{"compound": "glassy TiLaTaSiOx (Ti:La:Ta:Si = 57:34:4:5)", "method": "ML-HSE06 hybrid DFT", "remark": "a learned potential made the glass", "estimated E_g (with band tails) [eV]": 4.42}